# A fitted model's guesses (not calculations)

Task: estimate the ML-HSE06 with spin–orbit coupling result for In0.6875Ga0.3125As/In0.1875Ga0.8125Sb on In0.625Al0.375As(001) (remark: this method failed a lab check).
Answer: conduction band lineup (In₀.₁₈₇₅Ga₀.₈₁₂₅Sb measured from In₀.₆₈₇₅Ga₀.₃₁₂₅As) 0.9 eV

Q: What does ML-HSE06 give for a cadmium antisite on the mercury site (CdHg) in Ca₂CdHg₃O₆ (space group C2/m) (remark: further charges may be stable)?
A: The acceptor level (0/-1) above E_v is 2.7 eV.

Q: What does ML-r²SCAN give for Be₃Cd₃S₄Te₂ (space group P4̄2m) (remark: without LO-TO splitting)?
A: The top zone-centre optical mode is 542 cm-1.

Task: estimate the ML-r²SCAN result for BiPrPt (space group I4/mmm).
Answer: formation enthalpy -1.0 eV atom⁻¹

Q: What does ML-HSE06 give for a promethium-for-magnesium substitution (PmMg) in MgO₃Ti (space group R3̄) (remark: further charges may be stable; 4f levels left out)?
A: The donor level (+1/0) above E_v is 4.4 eV.

Task: estimate the ML-r2SCAN+rVV10 result for hexagonal cadmium sulfide (101̄0) covered by orthorhombic InGaN₂ (100) [wurtzite (11-20)] (remark: this method failed a lab check).
Answer: ideal work of separation (W_sep) 1.0 J m-2

Q: What does ML-r²SCAN give for N₂Pa (space group Fm3̄m)?
A: The modulus of elasticity in shear is 78 GPa.

Task: estimate the ML-r2SCAN+rVV10 result for H₂₁N₉P (space group P1̄).
Answer: predicted E_g 3.4 eV

Task: estimate the ML-r²SCAN result for Al₁₂Hf₃₅N₂₅ (space group Amm2).
Answer: modulus of elasticity in shear 134 GPa

Q: What does ML-r²SCAN give for RhPt3Ga (space group Cmcm)?
A: The modulus of elasticity in shear is 73 GPa.

Task: estimate the ML-r2SCAN+rVV10 result for amorphous In₂O₃-SnO₂-Ga₂O₃ (34 mol% In₂O₃ and 7.8 mol% Ga₂O₃, balance SnO₂) (remark: a learned potential made the glass).
Answer: ρ 6.6 g cm⁻³

Task: estimate the ML-r²SCAN result for a dilute Ir solute in body-centered cubic V.
Answer: solution energy E_sol (elemental solute reference) -2.2 eV

Q: What does ML-r²SCAN give for PrY5Ga6 (space group Immm)?
A: The bulk modulus is 67 GPa.

Task: estimate the ML-r²SCAN result for a neutral nickel vacancy defect (VNi) in Ni₂RuSc₅ (space group I4/mcm) (Ni-rich).
Answer: defect formation enthalpy ΔH_f 1.5 eV

Q: What does ML-r²SCAN give for Rb2CrO4 (space group I41) (remark: without LO-TO splitting)?
A: The top zone-centre optical mode is 932 cm-1.

Task: estimate the ML-r²SCAN result for HfNbRhTi (space group P1).
Answer: plasma frequency ω_p 3.6 eV

Q: What does ML-r²SCAN give for BCuMg₂Tb (space group P4mm)?
A: The ρ(300 K) is 15 μΩ·cm.

Task: estimate the ML-r²SCAN result for AlBi₂Ca₂InMn (space group Pmmm).
Answer: plasma frequency ω_p 3.1 eV

Task: estimate the ML-r2SCAN+rVV10 result for 2L-ZrThTe₄ (remark: this method failed a lab check).
Answer: work of adhesion (W_ad) 0.28 J m-2

Q: What does ML-GGA-PBEsol give for DyPd₂Si₂ (space group P3̄m1)?
A: The ρ(300 K) is 15 μΩ·cm.

Task: estimate the ML-r2SCAN+rVV10 with HSE06 band edges result for orthorhombic rhodium(III) sulfide (100)/hexagonal molybdenum ditelluride (0001).
Answer: valence band lineup (Rh₂S₃ measured from MoTe₂) 0.1 eV

Q: What does ML-r2SCAN with HSE06 band edges give for N on O's site in CaMoO4 (space group I41/a) (remark: further charges may be stable)?
A: The acceptor level (0/-1) above E_v is 2.2 eV.

Task: estimate the ML-r2SCAN+rVV10 result for trigonal bismuth phosphate (101̄0) covered by trigonal MgAl₂C₂ (101̄1) (remark: this method failed a lab check).
Answer: ideal work of separation (W_sep) 1.1 J m-2

Task: estimate the ML-HSE06 result for LiGe2GaP4 (space group I-4).
Answer: predicted E_g 1.8 eV